# ML estimates for real and hypothetical materials

Calculations on Hf2Ta3Nb40Al9Mo (#166) with ML-r²SCAN yield a lowest plasmon excitation energy of 19.9 eV.
With ML-r²SCAN, we obtain for Pd2HfGa (#139) a lowest plasmon excitation energy of 13.6 eV.
With ML-r²SCAN, we obtain for W3Ni4In4C3 (#139) a lowest plasmon excitation energy of 16.3 eV.
Calculations on Sc2ZnGe2 (#71) with ML-r²SCAN yield a lowest plasmon excitation energy of 15.5 eV.
Calculations on ZrGa2Ir6 (#12) with ML-r²SCAN yield a lowest plasmon excitation energy of 19.4 eV.
With ML-r²SCAN, we obtain for Mg8Pt2In (#12) a lowest plasmon excitation energy of 11.6 eV.
Calculations on YTiCu4GaAl (#123) with ML-r²SCAN yield a lowest plasmon excitation energy of 14.5 eV.
With ML-r²SCAN, we obtain for Cu6Sc2As (#189) a lowest plasmon excitation energy of 13.9 eV.
With ML-r²SCAN, we obtain for Ba5Fe6IrPd2Au2 (#11) a lowest plasmon excitation energy of 9.1 eV.
With ML-r2SCAN+rVV10, we obtain for La6Sc2Sb5O4 (#14) a lowest plasmon excitation energy of 7.0 eV.
With ML-r²SCAN, we obtain for SrCo2As2 (#139) a lowest plasmon excitation energy of 15.8 eV.
With ML-r²SCAN, we obtain for YSc2Al3Zn2Ir (#187) a lowest plasmon excitation energy of 14.4 eV.
With ML-r²SCAN, we obtain for Hf2Te3PdSe (#134) a lowest plasmon excitation energy of 17.4 eV.
Calculations on Al3RuIn3Sn2 (#189) with ML-r²SCAN yield a lowest plasmon excitation energy of 14.0 eV.
Calculations on ZrTi2Au (P4/mmm) with ML-r²SCAN yield a lowest plasmon excitation energy of 13.8 eV.
Calculations on Sr2LaY2Ag16 (#38) with ML-r²SCAN yield a lowest plasmon excitation energy of 8.9 eV.